Crystal	Symmetry	Case	Method	Remark	Result
TiN(001)–scheelite-type SrMoO4(001) interface	-	-	ML-r2SCAN+rVV10 with HSE06 band edges	-	electron barrier 0.44 eV
Ni-Ir-Ga compound NiIrGa	Cm, monoclinic	(11-1) slab	ML-r²SCAN	-	work function 4.77 eV
amorphous In66Si34 oxide	-	-	ML-r2SCAN+rVV10	a learned potential made the glass	density 5.36 g/cm³
CaFe2SiP	Pmmn, orthorhombic	-	ML-r²SCAN	-	bulk modulus 89 GPa
strontium manganese molybdenum nitride (Sr2MnMoN4)	Pmmn, orthorhombic	(001) slab	ML-r²SCAN	-	surface energy 0.89 J/m²
YIr2 in contact with Si(001), with interfacial S	-	-	ML-r²SCAN	-	interface energy -0.25 J/m²
erbium aluminum sulfide (Er3AlS6)	Cmc21, orthorhombic	-	ML-r²SCAN	-	electronic permittivity 5.74
CdS0.125Se0.875/InAs0.9375Sb0.0625 heterostructure, coherently strained to (001)-oriented In0.0625Al0.9375Sb	-	-	ML-HSE06 + spin-orbit coupling	this method failed a lab check	hole barrier from the first layer into the second -0.85 eV
potassium vanadium molybdenum oxide (KVMoO6)	Pnma, orthorhombic	-	ML-r²SCAN	without LO-TO splitting	top optical phonon 1024 cm⁻¹
TiIr in contact with 3C-SiC(110)	-	-	ML-r2SCAN with HSE06 band edges	this method failed a lab check	electron barrier 0.51 eV
wurtz-stannite Cu2ZnGeTe4	-	-	ML-r²SCAN	-	mean lattice thermal conductivity with one isotope of each element at 300 K by the Boltzmann equation in r2SCAN 7.9 W/(m K)
Ta(100)/ML SnS	-	-	ML-r2SCAN+rVV10 with HSE06 band edges	this method failed a lab check	electron barrier 0.88 eV